Estimated by a model fitted to DFT

Formula & Functional & Remark & Work of separation [J/m2] \\
\hline
P6/mmm YB2(10-11) on Fm-3m CsH(100) & ML-r2SCAN+rVV10 & this method failed a lab check: work of separation & 0.75 \\
film of tetragonal CuGaS$_2$(110) on pyrochlore Lu$_2$Sn$_2$O$_7$(110) & ML-r2SCAN+rVV10 & - & 0.91 \\
film of orthorhombic PdS$_2$(001) on double perovskite Ca$_3$WO$_6$(001) & ML-r2SCAN+rVV10 & - & 0.74 \\
film of tetragonal CuInS$_2$(110) on orthorhombic LaScO$_3$(100) & ML-r2SCAN+rVV10 & - & 1.13 \\
I4/mmm WSi2(101) on I4/mmm Dy2O2Te(101) & ML-r2SCAN+rVV10 & this method failed a lab check: work of separation & 1.24 \\
film of cubic GeTe(100) on tetragonal ZnF$_2$(100) & ML-r2SCAN+rVV10 & - & 0.32 \\
film of cubic ZrB$_{12}$(110) on cubic ZnS(110) & ML-r2SCAN+rVV10 & this method failed a lab check: work of separation & 1.69 \\
film of orthorhombic Ni$_2$Ge(101) on bcc Cr(111) & ML-r2SCAN+rVV10 & - & 4.27 \\